ML estimates for materials that may not exist (not calculations):

CaMg$_{2}$Te$_{3}$ (#194) was studied in ML-r2SCAN+rVV10 (remark: without LO-TO splitting), where its highest Γ-point phonon frequency equals 279 cm^-1.
Within ML-HSE06, amorphous germanium-arsenic-antimony (6 at.% Ge, 34 at.% As and 60 at.% Sb) (remark: a learned potential made the glass) is found to have a predicted energy gap excluding band tails of 1.3 eV.